Co2Si3Te3 (space group R-3); ML-r²SCAN (remark: without LO-TO splitting); highest optical phonon frequency at Γ 401 cm-1
PdZnRh2S6 (space group R3); ML-r²SCAN (remark: without LO-TO splitting); highest optical phonon frequency at Γ 380 cm-1
Cs3OPF6 (space group P4/mbm); ML-r²SCAN+rVV10 (remark: without LO-TO splitting); highest optical phonon frequency at Γ 963 cm-1
VGa14NiGe5 (space group P63/mmc); ML-r²SCAN (remark: without LO-TO splitting); highest optical phonon frequency at Γ 274 cm-1
Bi4S3F6 (space group I-43d); ML-r²SCAN (remark: without LO-TO splitting); highest optical phonon frequency at Γ 382 cm-1
Mg3Ge3MnO8 (space group C2); ML-r²SCAN+U (remark: without LO-TO splitting); highest optical phonon frequency at Γ 707 cm-1
VTi3C3 (space group Cmcm); ML-r²SCAN (remark: without LO-TO splitting); highest optical phonon frequency at Γ 742 cm-1
PdNb2O6 (space group Pbcn); ML-PBEsol+U (remark: without LO-TO splitting); highest optical phonon frequency at Γ 857 cm-1
YGe3N3 (space group P1); ML-r²SCAN (remark: without LO-TO splitting); highest optical phonon frequency at Γ 745 cm-1
AgTeO3 (space group P21/m); ML-r²SCAN (remark: without LO-TO splitting); highest optical phonon frequency at Γ 739 cm-1
V7PtCa12O32 (space group P1); ML-r²SCAN (remark: without LO-TO splitting); highest optical phonon frequency at Γ 928 cm-1
W2Ag7Ga2InSe14 (space group P4bm); ML-r²SCAN (remark: without LO-TO splitting); highest optical phonon frequency at Γ 296 cm-1
InF3 (space group Pm-3m); ML-r²SCAN (remark: without LO-TO splitting); highest optical phonon frequency at Γ 552 cm-1
Rb4Ge3P2Se12 (space group P1); ML-r²SCAN+rVV10 (remark: without LO-TO splitting); highest optical phonon frequency at Γ 440 cm-1
HfNaKF6 (space group P-31c); ML-r²SCAN (remark: without LO-TO splitting); highest optical phonon frequency at Γ 567 cm-1
RbNa(NH2)2 (space group Pnma); ML-r²SCAN+rVV10 (remark: without LO-TO splitting); highest optical phonon frequency at Γ 3545 cm-1
Cu3In5Al12S27 (space group C2/c); ML-r²SCAN (remark: without LO-TO splitting); highest optical phonon frequency at Γ 504 cm-1
NiY4Te (space group Pnma); ML-r²SCAN+rVV10 (remark: without LO-TO splitting); highest optical phonon frequency at Γ 195 cm-1
Mg3Na5Sb2O10 (space group P1); ML-r²SCAN+U (remark: without LO-TO splitting); highest optical phonon frequency at Γ 639 cm-1
NiNF (space group P-3m1); ML-r²SCAN+rVV10 (remark: without LO-TO splitting); highest optical phonon frequency at Γ 1406 cm-1
AlTa4Y4SiGe2 (space group Pmmm); ML-r²SCAN (remark: without LO-TO splitting); highest optical phonon frequency at Γ 318 cm-1
Zr3Ti4Pb3O20 (space group P-43m); ML-r²SCAN (remark: without LO-TO splitting); highest optical phonon frequency at Γ 786 cm-1
ZnPt (space group Pm-3m); ML-r²SCAN (remark: without LO-TO splitting); highest optical phonon frequency at Γ 174 cm-1
CsLaW2O8 (space group I-4); ML-r²SCAN (remark: without LO-TO splitting); highest optical phonon frequency at Γ 934 cm-1